Values estimated by a neural network.

## HgAl2SiO6 [C2]
ML-DFT-r2SCAN results
mean lattice thermal conductivity with one isotope of each element at 300 K by the Boltzmann equation in r2SCAN: 5.4 W/(m K)